These calculated values have been blurred a little, so none is exact

At the approximate HSE06 hybrid DFT level, La_Hf-Mg_Hf in m-hafnium dioxide (remark: the host may rearrange around La_Hf–Mg_Hf(-1)) shows a binding energy (positive if they attract) (La_Hf(-1) + Mg_Hf(0) → La_Hf–Mg_Hf(-1)) of 0.94 eV.